Cl₆CsLiNaTl in R-3, no. 148 by ML-HSE06 => estimated band gap 3.6 eV
GeSbSe3 in Pc by ML-HSE06 => estimated band gap 1.6 eV
ordered Cs₁.₅Li₁.₅Sb in R-3m, no. 166 by ML-HSE06 => estimated band gap 1.6 eV
Rb2La4Ge4TePt6 in P1 by ML-HSE06 => estimated band gap 0.0 eV
Ag2CaGeS4 in Pc by ML-DD-r2SCANH with spin-orbit coupling => estimated band gap 3.0 eV
CsAcS2 in R-3m by ML-GW (G₀W₀@r2SCAN) => estimated band gap 4.3 eV
Al₄CdSSb₄ in I4₁/amd, no. 141 by ML-HSE06+D3 => estimated band gap 1.4 eV
Br₆CaScTl in P-31c, no. 163 by ML-HSE06 => estimated band gap 3.8 eV
CuKO₂STl₄ in P4/mmm, no. 123 by ML-HSE06 => estimated band gap 0.7 eV
Sr3IrN3 in P63/m by ML-HSE06 => estimated band gap 0.0 eV
Al(OH)₂At·2H₂O in C2/c, no. 15 by ML-HSE06 => estimated band gap 4.5 eV
K2USnPbS6 in P2/m by ML-HSE06 => estimated band gap 1.3 eV
K2BaGdCdCl9 in R3 by ML-GW (G₀W₀@r2SCAN) => estimated band gap 7.3 eV
As₂AuGa₃Mg₂O₁₄Sr in R-3, no. 148 by ML-GW (G₀W₀@r2SCAN) => estimated band gap 4.2 eV
IrO₃Sr in Pnma, no. 62 by ML-HSE06 => estimated band gap 0.1 eV
Cs₃Pa₃S₁₅SeU in R-3m, no. 166 by ML-HSE06 => estimated band gap 1.6 eV
AgCrO₄P in P2₁, no. 4 by ML-HSE06 => estimated band gap 2.8 eV
CuFeLaMnO₇Sr in Pc, no. 7 by ML-HSE06 => estimated band gap 2.0 eV
Br₁₃Cs₅Mn₃Rb₂ in P2/m, no. 10 by ML-HSE06 => estimated band gap 4.7 eV
CsCuS₉SiTe₂ in Pmmn, no. 59 by ML-HSE06 => estimated band gap 1.9 eV
CuEr₅O₂₀Sr₅Ti₄ in P1, no. 1 by ML-HSE06 (remark: 4f levels left out) => estimated band gap 2.1 eV
CdNaRbS₄Sn in I-4, no. 82 by ML-G0W0 with spin-orbit coupling => estimated band gap 3.6 eV
IrNiSr₆ in C2/m, no. 12 by ML-HSE06 => estimated band gap 0.0 eV
BTe in C2/m, no. 12 by ML-HSE06 => estimated band gap 2.1 eV